formula & functional & remark & work of separation (WoS) [J/m^2] \\
\hline
Cu(001)/wurtzite-structured BeO(10−10) interface & ML-r²SCAN+rVV10 & this method failed a lab check & 0.71 \\